Estimates from a network trained on simulations for materials that may not exist (not simulated directly).

amorphous (TiO2)0.503(ZrO2)0.45(La2O3)0.047 by ML-r²SCAN (remark: a learned potential made the glass) => dielectric constant κ (static) 26.5